1. A15 tungsten, Pd at infinite dilution: ML-r2SCAN heat of solution from its element 0.66 eV